## La8As4PS3 (R-3m, no. 166)
ML-r²SCAN+rVV10 results
unscreened plasma frequency: 3.85 eV

## a-Si0.94Mg0.06O0.99N0.633
ML-r²SCAN+rVV10 results
remark: a learned potential made the glass
density: 2.65 g/cm³

## MgBeSn2As4 (I-4, no. 82)
ML-r²SCAN results
ΔH_f: -0.31 eV atom⁻¹

## a-Ge32Si11Sb28Se29
an ML model of a learned potential results
density: 4.80 g/cm³

## junction between AlAs and AlN (substrate: GaN(10−10))
ML-HSE06 + spin-orbit coupling results
remark: this method failed a lab check
conduction band lineup (AlN measured from AlAs): 0.72 eV

## ordered Zr0.75Ti0.25C (C2/m, no. 12)
ML-r²SCAN results
ΔH_f: -0.92 eV atom⁻¹

## BaSrCu4Te4 (P2_1/m, no. 11), (1 0 0) slab
ML-r²SCAN+rVV10 results
E_vac − E_VBM: 3.58 eV

## Tb2Mn2O7 (Fd-3m)
ML-r²SCAN results
modulus of rigidity (G): 121 GPa

## Cu2ThO4 (P42/nnm)
ML-HSE06, on the structure from r²SCAN+U results
ε_∞: 4.90

## nickel iodide (R-3m, no. 166)
ML-r²SCAN+U+rVV10 results
ΔH_f: -0.34 eV atom⁻¹

## Ti2ON2 (Ibca, no. 73), (1 1 1) slab
ML-r²SCAN results
E_vac − E_VBM: 5.94 eV

## Ca2CuRhO6 (P21/c)
ML-r²SCAN results
bulk modulus K: 151 GPa